CaYW2O8 (P-1); ML-DFT-r2SCAN; elastic stiffness constant C12 91 GPa
LaY2Cu6 (P6/mmm, #191); ML-DFT-r2SCAN; elastic stiffness constant C12 85 GPa
La3Ni2PtZn3 (P-62m); ML-DFT-r2SCAN; elastic stiffness constant C12 61 GPa
TaCu2Te3RhSe3 (P-4); ML-r2SCAN+rVV10; elastic stiffness constant C12 19 GPa
Bi2ZnTeO6 (P-1, #2); ML-r2SCAN+U; elastic stiffness constant C12 44 GPa
PdAg2 (P-3m1, #164); ML-r2SCAN+rVV10; elastic stiffness constant C12 103 GPa
Zr6Co16P7 (Fm-3m, #225); ML-DFT-r2SCAN; elastic stiffness constant C12 132 GPa
Sr3MgCl8 (I4_1/acd, #142); ML-DFT-r2SCAN; elastic stiffness constant C12 25 GPa
Na39Li3Fe13Sn2 (Cm, #8); ML-DFT-r2SCAN; elastic stiffness constant C12 9 GPa
Cr2SiB2 (Cmmm, #65); ML-DFT-r2SCAN; elastic stiffness constant C12 143 GPa
Ti2PdPt5 (Pbam, #55); ML-DFT-r2SCAN; elastic stiffness constant C12 190 GPa
Ba3Sb2O7 (I4/mmm, #139); ML-DFT-r2SCAN; elastic stiffness constant C12 72 GPa